ML estimates for possibly hypothetical materials:

When MnCuSe₂ (space group P2₁) is calculated with ML-r²SCAN (remark: without LO-TO splitting), the highest Γ-point phonon frequency is 252 cm^-1.
When CrAg₂S₄ (space group I4̄2m) is calculated with ML-r²SCAN+rVV10 (remark: without LO-TO splitting), the highest Γ-point phonon frequency is 468 cm^-1.
We ran ML-r²SCAN+rVV10 on NpCl4F (space group I4/m) (remark: without LO-TO splitting) and found that its highest Γ-point phonon frequency is 399 cm^-1.
We ran ML-r²SCAN on GaLaBa₂O₅ (space group P2₁/c) (remark: without LO-TO splitting) and found that its highest Γ-point phonon frequency is 690 cm^-1.
When Cr₂WO₆ (space group C2/c) is calculated with ML-r²SCAN+U (remark: without LO-TO splitting), the highest Γ-point phonon frequency is 890 cm^-1.
We ran ML-HSE on Ag₄Mn₆Mg₉O₂₀ (space group Cmc2₁) (remark: without LO-TO splitting) and found that its highest Γ-point phonon frequency is 706 cm^-1.
When AgYCaS₃ (space group Cmcm) is calculated with ML-r²SCAN (remark: without LO-TO splitting), the highest Γ-point phonon frequency is 294 cm^-1.
We ran ML-r²SCAN on ZrNBr (space group P4/nmm) (remark: without LO-TO splitting) and found that its highest Γ-point phonon frequency is 674 cm^-1.
When Ba2BiIrO6 (space group P-1) is calculated with ML-HSE (remark: without LO-TO splitting), the highest Γ-point phonon frequency is 720 cm^-1.
When Ga₂PtCoO₆ (space group Ibca) is calculated with ML-r²SCAN+U (remark: without LO-TO splitting), the highest Γ-point phonon frequency is 713 cm^-1.
We ran ML-r²SCAN on Na₄O₃H₃Cl (space group P2₁/m) (remark: without LO-TO splitting) and found that its highest Γ-point phonon frequency is 3775 cm^-1.
When CoCdBaF₆ (space group P3̄1c) is calculated with ML-r²SCAN+U (remark: without LO-TO splitting), the highest Γ-point phonon frequency is 435 cm^-1.